Values estimated by a neural network for materials that may not exist (not simulated directly).

1. Ba4Ga6O12S [I-43m, no. 217]: ML-r2SCAN static dielectric constant 10.8
2. K2HgO2(001) [I4/mmm] on a Sb2Te3(0001) [R-3m] substrate: ML-r²SCAN+rVV10 (remark: this method failed a lab check) W_sep 0.22 J/m²
3. amorphous As oxynitride with 5% N: ML-r2SCAN (remark: a learned potential made the glass) predicted energy gap including band tails 2.90 eV
4. Na5Ca4(AsO4)4F [I-4]: ML-HSE06 predicted bandgap 5.92 eV
5. Ti2Mn2RuRhO2 [P21/m, no. 11]: ML-r²SCAN+rVV10 modulus of rigidity 80 GPa
6. Ti2ZnCu [P4/mmm], (001) surface: ML-r2SCAN vacuum work function 4.24 eV
7. AgInTeSe(010) slab [Cc, no. 9], from the bulk band edges: ML-HSE06 ionization energy 5.68 eV
8. Ca2Rh3S9 [C2/c, no. 15], neutral vacancy on the S sublattice (V_S), S-rich regime: ML-r2SCAN E_f 0.65 eV
9. xanthoconite silver thioarsenite(11-1) slab: ML-r2SCAN E_ad of O using r²SCAN 1.85 eV
10. amorphous SiMgTaOx (Si:Mg:Ta = 79:11:10): ML-r2SCAN (remark: a learned potential made the glass) energy of formation -2.91 eV per atom
11. CdGeAsP [Cc, no. 9], Te-on-P substitution (Te_P), in the growth limit that most favours this defect: ML-r²SCAN with HSE06 band edges (remark: further charges may be stable) formation energy for E_F in the middle of the band gap 0.91 eV
12. C7H8O9PbP [P-1, no. 2]: ML-HSE06 predicted bandgap 3.94 eV
13. Cu6Zn3Si [P21/m, no. 11]: ML-r2SCAN E_form -0.05 eV per atom
14. NbPdPtAl [F-43m, no. 216]: ML-r2SCAN modulus of rigidity 25.6 GPa
15. interface of AlxGa1−xAs (x = 0.375) with InxGa1−xAs (x = 0.125) on GaAs(001): ML-HSE06 + SOC (remark: this method failed a lab check) VBO (Al0.375Ga0.625As relative to In0.125Ga0.875As) -0.27 eV
16. PdCu3–GaP(110) interface: ML-r²SCAN with HSE06 band edges (remark: this method failed a lab check) electron injection barrier 1.29 eV
17. Ti2ReO6(101) slab [P42/mnm, no. 136]: ML-r2SCAN H2O adsorption energy using the regularized-restored SCAN (r²SCAN) functional -1.13 eV
18. Zr31MoN32(111) slab [Pm-3m, no. 221]: ML-PBEsol E_surf 2.28 J/m²
19. interface of GaSb with GaP1−xSbx (x = 0.3125) on GaSb(001): ML-HSE06 + SOC (remark: this method failed a lab check) CBO (GaP0.6875Sb0.3125 relative to GaSb) -0.38 eV
20. BiGaGeO4 [I-4, no. 82]: ML-r2SCAN optical dielectric constant 4.47
21. Na7Cd3RuF16 [Pbcm]: ML-r2SCAN hole mass 28.0 mₑ
22. Cr3Ge–O-terminated diamond(110) interface: ML-r2SCAN interface energy -1.46 J/m²
23. S-doped Rh at 700 K: ML-r2SCAN ΔG_seg (bulk → GB) -1.55 eV
24. iridium [Fm-3m, no. 225], isolated Cu solute atom: ML-r2SCAN enthalpy of dissolution of the solute from its elemental form 0.48 eV
25. interface of GaAs1−xSbx (x = 0.3125) with InxAl1−xAs (x = 0.75) on GaSb(001): ML-HSE06 + SOC (remark: this method failed a lab check) VBO (GaAs0.6875Sb0.3125 relative to In0.75Al0.25As) 0.51 eV
26. C11H13BrO2Se [Cc, no. 9]: ML-r²SCAN+rVV10 hole mass 8.1 mₑ
27. LiScAuAl [F-43m, no. 216]: ML-r2SCAN E_form -0.69 eV per atom
28. Y4Cl4Te3 [Amm2]: ML-r2SCAN hole mass 0.54 mₑ
29. ThHf7C8 [Fm-3m, no. 225]: ML-r2SCAN electrical resistivity at 300 K 21.7 μΩ cm
30. Al2Au3 [P-3m1, no. 164], neutral vacancy on the Al sublattice (V_Al), Al-rich regime: ML-r2SCAN E_f 0.83 eV
31. a-ZrO2–crystalline Al3V interface: ML-r2SCAN (remark: a learned potential made the glass; this method failed a lab check) WF_eff 3.66 eV
32. 1L PdSe2 in contact with Al(111): ML-r²SCAN+rVV10 with HSE06 band edges (remark: this method failed a lab check) electron injection barrier 0.93 eV